Values estimated by a neural network (not calculations).

With ML-r2SCAN, we obtain for amorphous La65Ta27Ba8 oxide (remark: a learned potential made the glass) a low-frequency dielectric constant of 22.5.

Calculations on Al16Rh3Se15SiSr5 in Amm2 with ML-r2SCAN yield a formation enthalpy of -1.16 eV/atom.